Output of a DFT surrogate for possibly hypothetical materials (not simulated directly).

When KRbNaBS3 (P-3m1) is calculated with ML-r2SCAN and r2SCAN+rVV10, the ε(0) is 7.